Machine-learning estimates for materials that may not exist (not first-principles results).

Calculations on the Pd (111)/ThO₂ (111) (fluorite structure) interface with ML-r2SCAN+rVV10 (remark: this method failed a lab check) yield a work of separation W_sep of 1.3 J m-2.